Q: What does ML-HSE06 give for Ag2MgGeS4 [Pmn21]?
A: The optical permittivity ε_opt is 5.22.

Q: What does ML-r2SCAN give for Cd14TiSe16 [Pma2]?
A: The ε∞ (r2SCAN) is 6.48.

Task: estimate the ML-HSEsol result for GaSbS3 [Cmc21].
Answer: optical permittivity ε_opt 7.62

Q: What does ML-r2SCAN give for KSrCaYTe4 [P2/m]?
A: The ε∞ (r2SCAN) is 5.72.

Task: estimate the ML-r2SCAN result for ScF3 [P63/mmc].
Answer: ε∞ (r2SCAN) 2.28

Q: What does ML-HSE06 give for NiFeTi2O6 [P1]?
A: The optical permittivity ε_opt is 5.21.

Q: What does ML-r2SCAN give for Rb2Pd3S4 [Fddd]?
A: The ε∞ (r2SCAN) is 6.09.

Task: estimate the ML-HSE06 result for TlCuZrS3 [Cmcm].
Answer: optical permittivity ε_opt 8.4

Q: What does ML-r2SCAN give for Ba2SrCa6C6O18F6 [Cmcm]?
A: The optical permittivity ε_opt is 2.60.

Q: What does ML-r²SCAN+U and HSE06 give for BaCa2W3F15 [Immm]?
A: The optical permittivity ε_opt is 2.32.

Task: estimate the ML-r2SCAN result for B2O3 [P-421c].
Answer: ε∞ (r2SCAN) 2.95

Task: estimate the ML-r2SCAN result for Pb3Sn2TiO9 [P63/m].
Answer: optical permittivity ε_opt 5.39